Q: What does ML-r2SCAN with HSE06 band edges give for PtBi2 deposited on α-Ga2O3(0001) (remark: this method failed a lab check)?
A: The electron barrier is 1.6 eV.